Estimated by a model fitted to DFT

FePd(101) deposited on CaO(100) | surrogate r²SCAN+rVV10 (remark: this method failed a lab check: work of separation) | work per unit area to separate the interface into two free surfaces: 0.91 J/m²
Fe2B(101) deposited on bcc W(110) | surrogate r²SCAN+rVV10 | work per unit area to separate the interface into two free surfaces: 4.96 J/m²
Ti5Si3(10−10)–Pd(001) interface | surrogate r²SCAN+rVV10 (remark: this method has passed no lab check, and failed one on pairs that react) | reversible work per unit area to separate the interface into two free surfaces: 4.78 J/m²
Al4CO4(110) deposited on trigonal La2O3(0001) | surrogate r²SCAN+rVV10 | work per unit area to separate the interface into two free surfaces: 1.54 J/m²
R-3 YI3(0001) on R-3m GeSb2Te4(0001) | surrogate r²SCAN+rVV10 | work per unit area to separate the interface into two free surfaces: 0.23 J/m²
bcc W(110) deposited on CrB(010) | surrogate r²SCAN+rVV10 | work per unit area to separate the interface into two free surfaces: 5.67 J/m²
hexagonal MoTe2(0001) deposited on Rb2SnCl6(111) | surrogate r²SCAN+rVV10 | work per unit area to separate the interface into two free surfaces: 0.25 J/m²
K3Sb(10-10) deposited on PbSe(110) | surrogate r²SCAN+rVV10 | work per unit area to separate the interface into two free surfaces: 0.57 J/m²